Surrogate-model predictions

Formula & Symmetry & System & Theory & Result \\
\hline
rutile GeO2 & P42/mnm & Ca on Ge's site next to interstitial Na & surrogate hybrid DFT (HSE06) & complex binding energy (positive means attraction) for neutral pair from neutral constituents 3.55 eV \\
InP & - & Cu interstitial adjacent to a P vacancy & surrogate hybrid DFT (HSE06) & complex binding energy (positive means attraction) for V$_{P}^{-}$ + Cu$_{i}^{+}$ ⇌ (V$_{P}$–Cu$_{i}$)$^{0}$ 0.97 eV \\